Estimates for ideal, clean interfaces

formula; method; remark; work of separation [J m⁻²]
Ni5Ge3 (100) (C2)/CuInO2 (01-12) (R-3m) interface; ML-r2SCAN+rVV10; this method failed a lab check: work of separation; 1.75
NdHg (110) (Pm-3m)/PrPt2 (110) (Fd-3m) interface; ML-r2SCAN+rVV10; -; 2.76
P42/nmc Nb4O5(201) on R-3m KDyS2(0001); ML-r2SCAN+rVV10; this method failed a lab check: work of separation; 0.38
Fm-3m NbN(100) on Fm-3m ScSb(100); ML-r2SCAN+rVV10; -; 1.11